Values estimated by a neural network for materials that may not exist (not simulated directly)

calcium stannate (CaSnO3) in Imma, Ca vacancy hopping, ion charge: 2, path: the easiest | ML-r2SCAN on a learned potential's paths | activation barrier for hopping 2.62 eV